{"formula": "AmCl2", "sg": "P21/c, No. 14", "xc": "ML-r2SCAN+rVV10", "electron band mass [m₀]": 0.56}
{"formula": "SrBa2O3", "sg": "P-3m1, No. 164", "case": "vacant O site (Va_O), optimal growth conditions for forming the defect", "xc": "ML-r2SCAN with HSE06 band edges", "remark": "further charges may be stable", "formation energy ΔE_f with the Fermi level at the center of the bandgap [eV]": -1.51}
{"formula": "Pm-3m ScAl3(110) on P4/nmm LaCuOS(102)", "xc": "ML-r2SCAN+rVV10 with HSE06 band edges", "remark": "this method failed a lab check", "E_c − E_F at the interface [eV]": 1.19}
{"formula": "Na3CaPCO7", "sg": "Cmm2, No. 35", "xc": "ML-r2SCAN meta-GGA", "electron band mass [m₀]": 0.58}
{"formula": "Se in Ag at 600 K", "xc": "ML-r2SCAN meta-GGA", "free energy of grain boundary segregation [eV]": -0.32}
{"formula": "amorphous Sb–Te–Se (8 at.% Sb, 67 at.% Te and 25 at.% Se)", "xc": "ML-r2SCAN+rVV10", "remark": "a learned potential made the glass", "E [GPa]": 18.6}
{"formula": "Sr2GaSbTe6", "sg": "I4/m", "case": "(100) surface, from the bulk band edges", "xc": "ML-HSE06 hybrid DFT", "ionization energy [eV]": 5.18}
{"formula": "Hf12H28N6NiO6", "sg": "P-1", "xc": "ML-r2SCAN+rVV10", "hole effective mass m_p* [m₀]": 3.6}
{"formula": "GaPO4", "sg": "C2/m, No. 12", "xc": "ML-r2SCAN meta-GGA", "hole effective mass m_p* [m₀]": 3.6}
{"formula": "MgS0.3125Te0.6875/AlAs0.1875Sb0.8125 on GaSb(110)", "xc": "ML-HSE06 + SOC", "remark": "this method failed a lab check", "electron barrier from MgS0.3125Te0.6875 into AlAs0.1875Sb0.8125 [eV]": 0.04}
{"formula": "FeRh36Sn23", "sg": "R3, No. 146", "xc": "ML-r2SCAN meta-GGA", "bare plasma frequency ω_pl [eV]": 1.86}
{"formula": "CsRbMnCl4", "sg": "P21/m", "xc": "ML-r2SCAN+U+rVV10", "hole effective mass m_p* [m₀]": 3.6}
{"formula": "BaMgGe", "sg": "Pnma, No. 62", "xc": "ML-r2SCAN meta-GGA", "static k value": 34.2}
{"formula": "amorphous Si-Al-O-N (cation ratio Si:Al = 75:25, N/(N+O) = 0.5)", "xc": "ML-r2SCAN+rVV10", "remark": "a learned potential made the glass", "E [GPa]": 172}
{"formula": "amorphous Bi85Ba15 oxide", "xc": "ML-r2SCAN+rVV10", "remark": "a learned potential made the glass", "mass density [g/cc]": 7.69}
{"formula": "two-layer MoAg2Se4", "xc": "ML-r2SCAN+rVV10", "remark": "this method failed a lab check", "work of separation [J/m²]": 0.290}
{"formula": "R-3m KPrO2(0001)/F-43m ScNiSb(110)", "xc": "ML-r2SCAN+rVV10 with HSE06 band edges", "remark": "4f levels left out", "hole barrier from KPrO2 into ScNiSb [eV]": -0.62}
{"formula": "amorphous SiO2/HfO2 with a mixed-oxide dipole layer (75% P, 25% B)", "xc": "ML-r2SCAN meta-GGA", "remark": "a learned potential made the glass; this method failed a lab check; the HfO2 is largely crystalline", "threshold voltage shift [V]": -0.428}
{"formula": "CsAuS", "sg": "Cmcm, No. 63", "case": "N-on-S substitution (N_S)", "xc": "ML-r2SCAN+rVV10 with HSE06 band edges", "remark": "further charges may be stable", "ε(0/-) − E_v [eV]": 1.96}
{"formula": "amorphous Hf83Ca17 oxide", "xc": "ML-r2SCAN+rVV10", "remark": "a learned potential made the glass", "E [GPa]": 134}
{"formula": "Ag(110)/ML ZrS2", "xc": "ML-r2SCAN+rVV10 with HSE06 band edges", "remark": "this method failed a lab check", "E_c − E_F at the interface [eV]": 0.29}
{"formula": "amorphous Si-Nb-B-O-N (cation ratio Si:Nb:B = 49:33:18, N/(N+O) = 0.45)", "xc": "ML-r2SCAN+rVV10", "remark": "a learned potential made the glass", "E [GPa]": 115}
{"formula": "Gd2OS2", "sg": "P21/c, No. 14", "case": "O/S site exchange, charge: 0", "xc": "ML-r2SCAN meta-GGA", "formation energy of a close antisite pair [eV]": 2.44}
{"formula": "Pm-3m FeRh(110) on a Cmce BaSiN2(010) substrate", "xc": "ML-r2SCAN+rVV10", "remark": "this method failed a lab check", "work of separation [J/m²]": 0.80}
{"formula": "InF3", "sg": "R-3c, No. 167", "case": "Si-on-In substitution (Si_In), optimal growth conditions for forming the defect", "xc": "ML-r2SCAN with HSE06 band edges", "remark": "further charges may be stable", "formation energy ΔE_f with the Fermi level at the center of the bandgap [eV]": -1.12}
{"formula": "interface of AlSb0.875As0.125 with AlSb, (110) orientation, at the in-plane lattice constant of InP", "xc": "ML-HSE06 + SOC", "remark": "this method failed a lab check", "electron barrier from AlAs0.125Sb0.875 into AlSb [eV]": -0.04}
{"formula": "ZrNi2Ga on α-Ga2O3(0001)", "xc": "ML-r2SCAN with HSE06 band edges", "remark": "this method failed a lab check", "E_c − E_F at the interface [eV]": 0.17}
{"formula": "BeGeO3", "sg": "R-3, No. 148", "xc": "ML-r2SCAN meta-GGA", "static k value": 10.5}
{"formula": "Sr4HfTiO8", "sg": "Pbam, No. 55", "xc": "ML-G0W0 with spin-orbit coupling", "estimated energy band gap [eV]": 4.92}
{"formula": "CaAl2 on Ga2AsSb(001)", "xc": "ML-r2SCAN meta-GGA", "interfacial energy [J/m²]": -0.16}
{"formula": "Pd3Ag2Zn3", "sg": "Immm", "xc": "ML-r2SCAN meta-GGA", "rigidity modulus [GPa]": 42.4}
{"formula": "Be3CoS4", "sg": "I-42m, No. 121", "xc": "ML-r2SCAN meta-GGA", "estimated energy band gap [eV]": 1.67}